compound, symmetry, case, functional, remark, result
film of hafnium (0001) on diamond-structured carbon (110), -, -, ML-r2SCAN+rVV10, this method failed a lab check, work of separation (WoS) 5.67 J m⁻²
SbTeCl, R3m, -, ML-HSE06+D3, -, estimated band gap E_g 1.35 eV
MgCd4Te5, I-4m2, Ta on Mg's site, ML-HSE, further charges may be stable, (+/0) thermodynamic transition level above the valence band edge 1.25 eV
MnCu2Ag2As2, Immm, (010) surface, ML-r²SCAN, -, surface energy per unit area 0.65 J m⁻²
Zn4Ca6Ge3Ti7N20, Pm, carriers: holes, "ML-HSE06 with spin-orbit coupling where it matters, averaged at 300 K", -, avg. m_h* at the HSE06 level 0.97 m₀
TaB2, P6/mmm, "migration of the B vacancy, path: the easiest", ML-r2SCAN on a learned potential's paths, -, migration barrier 1.44 eV
Mg2PdZn2Se5, I-4m2, -, ML-r2SCAN and r2SCAN+rVV10, -, static k value 9.7
AgSb2, P-3m1, (0001)-oriented surface, ML-RPBE, -, DFT (RPBE) adsorption energy for N* 1.76 eV